Neural-network predictions for materials that may not exist.

Formula; Symmetry; Functional; Largest spin magnetic moment in an atom-centered sphere [μB]
AlFeSiRuC; P4/mmm, no. 123; ML-DFT-r2SCAN; 1.21
CaIr₃Al₂; P-3m1, no. 164; ML-DFT-r2SCAN; 0.27